{"compound": "V2O3(SeO3)2", "space_group": "P21/c", "system": "Cl-on-O substitution", "method": "ML-HSE06 hybrid DFT", "remark": "further charges may be stable", "E(+1/0) - E_VBM [eV]": 2.2}
{"compound": "BeS", "space_group": "F-43m", "system": "F on S's site", "method": "ML-HSE06 hybrid DFT", "remark": "further charges may be stable", "E(+1/0) - E_VBM [eV]": 3.6}
{"compound": "Ra2VN3", "space_group": "Cmce", "system": "N monovacancy", "method": "ML-DD-RSH-CAM", "remark": "further charges may be stable", "E(+1/0) - E_VBM [eV]": 2.4}
{"compound": "Sr2DyNbO6", "space_group": "P21/c", "system": "O monovacancy", "method": "ML-r²SCAN with HSE06 band edges", "remark": "further charges may be stable; 4f levels left out", "E(+1/0) - E_VBM [eV]": 4.3}